Machine-learning estimates, not calculations

Task: estimate the estimated HSE06 result for an O interstitial beside a Cu_i interstitial in m-HfO2.
Answer: binding energy of the complex formed via Cu_i(+2) + O_i(-2) → Cu_i–O_i(0) 1.48 eV

Task: estimate the ML-predicted HSE06 result for O replacing a Si atom paired with an extra, interstitial Cl atom in 4H-SiC (space group P63mc) (remark: shallow levels aren't counted).
Answer: thermodynamic -1/-2 level above the valence band 3.14 eV